Surrogate-model predictions

Fm-3m Au(111) on P63/mcm Y5Ge3(0001) was studied in surrogate r2SCAN+rVV10, where its work of separation equals 3.1 J m⁻².
a Pb₂ZrTiO₆(110) [I4mm] [perovskite (100)]/LiCl(100) [Fm3̄m] stack was studied in surrogate r2SCAN+rVV10, where its work of separation equals 0.6 J m⁻².
R-3m Ca2AsI(10-11) on I4/mmm Bi2O2Se(103) was studied in surrogate r2SCAN+rVV10, where its work of separation equals 0.8 J m⁻².
Within surrogate r2SCAN+rVV10, a Mg₂Si(110) [Fm3̄m]/Li₃Sb(100) [Fm3̄m] stack is found to have a work of separation of 1 J m⁻².
Within surrogate r2SCAN+rVV10, a Pd₂Si(0001) [P6̄2m]/MgCu₂(111) [Fd3̄m] stack is found to have a work of separation of 2.9 J m⁻².
a Fe₃Si(110) [Fm3̄m]/AlN(0001)B [P6₃mc] stack was studied in surrogate r2SCAN+rVV10 (remark: this method failed a lab check: work of separation), where its work of separation equals 2.2 J m⁻².
Fm-3m TbTe(100) on P63/mmc V2GaC(0001) was studied in surrogate r2SCAN+rVV10, where its work of separation equals 2.3 J m⁻².
Within surrogate r2SCAN+rVV10, Cmcm CaAg(010) on Pm-3m MgAu(110) is found to have a work of separation of 1.5 J m⁻².
Within surrogate r2SCAN+rVV10, P4/nmm HfSiS(001) on Pnma IrSi(011) is found to have a work of separation of 0.9 J m⁻².
a TiSi₂(010) [Cmcm]/TbHg(100) [Pm3̄m] stack was studied in surrogate r2SCAN+rVV10, where its work of separation equals 3.5 J m⁻².
Within surrogate r2SCAN+rVV10, a Hf₃Al₃C₅(0001) [P6₃/mmc]/Cd(101̄1) [P6₃/mmc] stack is found to have a work of separation of 1.9 J m⁻².
Within surrogate r2SCAN+rVV10, a Pd₂B(010) [Pnnm]/AlTi₄N₃(0001) [P6₃/mmc] stack is found to have a work of separation of 4.2 J m⁻².